Rough figures, taken from calculations and perturbed at random.

Question: For the F_O-Vac_O complex in C-type Y₂O₃, what is the E(d = 4.67 Å) − E(nearest pair) for q = +3 (lowest found) in approximate DFT (r2SCAN)? Answer: about -0.15 eV.
For the N_O-Sn_In complex in bixbyite In₂O₃, approximate DFT (r2SCAN) gives the E(d = 4.11 Å) − E(nearest pair) for q = 0 (lowest found) as about 0.2 eV.
Modelling the Mg_Zr-N_O complex in monoclinic ZrO₂ with approximate DFT (r2SCAN), one finds that the E(d = 4.52 Å) − E(nearest pair) for q = -3 (lowest found) is -0.1 eV.
The E(d = 3.89 Å) − E(nearest pair) for q = -1 (lowest found) obtained with approximate DFT (r2SCAN) for the Al_Si-C_Si complex in beta-Si₃N₄ is 0.2 eV.
With exchange and correlation described by approximate DFT (r2SCAN), the E(d = 4.47 Å) − E(nearest pair) for q = -2 (lowest found) for the La_Hf-N_O complex in o-HfO₂ (Pca2₁) is -0.3 eV.
This section concerns the Nb_Zr-Vac_O complex in monoclinic ZrO₂, whose E(d = 3.96 Å) − E(nearest pair) for q = +3 (lowest found) in approximate DFT (r2SCAN) is 0.00 eV.
Here the E(d = 4.22 Å) − E(nearest pair) for q = -3 (lowest found) for C on O's site next to La on Hf's site in HfO2 (Pca21) is given by approximate DFT (r2SCAN) as -0.28 eV.
We consider the C_B-C_N complex in hexagonal BN, for which the approximate DFT (r2SCAN) E(d = 2.89 Å) − E(nearest pair) for q = 0 (lowest found) is about 1.8 eV.
Our approximate DFT (r2SCAN) estimate of the E(d = 4.61 Å) − E(nearest pair) for q = -3 (lowest found) for the P_S-Ti_Mo complex in molybdenite (MoS₂) (P6₃/mmc) (remark: P_S–Ti_Mo(-3) may not be converged) is about -1.06 eV.
Approximate DFT (r2SCAN) E(d = 2.95 Å) − E(nearest pair) for q = +3 (lowest found) for P on C's site next to S on C's site in C (Fd-3m) (remark: P_C–S_C(+3) may not be converged): -1.52 eV.
In the approximate DFT (r2SCAN) description of the F_O-Ti_Hf complex in polar orthorhombic HfO₂ (Pca2₁), the E(d = 3.26 Å) − E(nearest pair) for q = +1 (lowest found) is 0.2 eV.
For the N_O-Y_Zr complex in ZrSiO₄ (I4₁/amd), approximate DFT (r2SCAN) gives the E(d = 4.06 Å) − E(nearest pair) for q = -2 (lowest found) as about -0.49 eV.
